an ML model of the study of a defect (r2SCAN, against HSE06's band edges) gives H_i in Ca4P2O (I4/mmm) (remark: further charges may be stable) a defect's formation energy in mid-gap, under the growth that favours it of 1.17 eV.